Rough figures, taken from calculations and perturbed at random.

Note on Zn in place of Ga or In at the interface of In0.25Ga0.75N on GaN(0001) (2.85×10¹⁴ per cm²): band offset shift (In0.25Ga0.75N − GaN) with approximate DFT (r2SCAN) is 0.0 eV.
The (3+/+) level relative to the valence band maximum for the C–Ga complex (C_{O}–Ga_{i}) in beta-Ga2O3 (C2/m), according to approximate hybrid DFT (HSE06), is about 2.2 eV.
For the Sc–Si complex (Sc_{Zr}–Si_{Zr}) in monoclinic ZrO2, the pair binding energy (energy released on pairing) for neutral defects at the approximate hybrid DFT (HSE06) level of theory is about 0.4 eV.
Modelling the Cu–Li complex (Cu_{Zn}–Li_{i}) in ZnO with approximate hybrid DFT (HSE06), one finds that the (+/0) level relative to the valence band maximum is about 1.34 eV.
With exchange and correlation described by approximate hybrid DFT (HSE06), the pair binding energy (energy released on pairing) for Fermi level in the middle of the gap for the N–Si complex (N_{O}–Si_{Al}) in corundum (Al2O3) is about 1.77 eV.
In the approximate HSE06 (Ansatz, on a learned potential's structure, mesh ang: 23) description of a Σ3(111) grain boundary in Mo with its tight atom taken out, the segregation energy normalized by the number of defects is about -3.32 eV.
If you need the (+/0) level relative to the valence band maximum for the Nb–vacancy complex (Nb_{Sn}–V_{Sn}) in rutile SnO2 (remark: Nb_Sn–v_Sn(+1) can rearrange into a lower defect; the host may rearrange around Nb_Sn–v_Sn(+1); the host may rearrange around Nb_Sn–v_Sn(0); Nb_Sn–v_Sn can rearrange into a lower defect), approximate DFT (r2SCAN) gives 0.90 eV.
